Estimated by a model fitted to DFT

Mg(0001) on an YAlO3(100) substrate was studied in ML-r2SCAN+rVV10 (remark: this method failed a lab check: a work of adhesion's change between two substrates), where its interfacial work of separation equals 1 J m-2.

Within ML-r2SCAN+rVV10, the TaB2(0001)/Ho(10-10) interface is found to have an interfacial work of separation of 4.5 J m-2.

the TiC(100)/Cr3Si(100) interface was studied in ML-r2SCAN+rVV10, where its interfacial work of separation equals 4.1 J m-2.

Within ML-r2SCAN+rVV10, the Po(100)/NbIr3(100) interface is found to have an interfacial work of separation of 2.6 J m-2.

P63/mmc Hf(10-11) on Fm-3m Co2FeSi(110) was studied in ML-r2SCAN+rVV10, where its interfacial work of separation equals 4.3 J m-2.

the MnBi(10-10)/ZnSnAs2(110) interface was studied in ML-r2SCAN+rVV10 (remark: this method failed a lab check: work of separation), where its interfacial work of separation equals 1.3 J m-2.

Within ML-r2SCAN+rVV10, the trigonal SiO2(10-10)/CaSc2O4(001) interface is found to have an interfacial work of separation of 2.4 J m-2.

Fe(110) on a GaPO4(01−12) substrate was studied in ML-r2SCAN+rVV10 (remark: this method failed a lab check: a work of adhesion's change between two substrates), where its interfacial work of separation equals 1.7 J m-2.

Within ML-r2SCAN+rVV10, the Hf3Si2(110)/FeCo(110) interface is found to have an interfacial work of separation of 4.3 J m-2.

Within ML-r2SCAN+rVV10, the Cr(100)/BaSb2O6(11-20) interface (remark: this method failed a lab check: work of separation) is found to have an interfacial work of separation of 3.2 J m-2.

the CoGe(100)/InF3(10-14) interface was studied in ML-r2SCAN+rVV10 (remark: this method failed a lab check: work of separation), where its interfacial work of separation equals 1.1 J m-2.

the Sn(110)/CdSnP2(101) interface was studied in ML-r2SCAN+rVV10 (remark: this method failed a lab check: work of separation), where its interfacial work of separation equals 1 J m-2.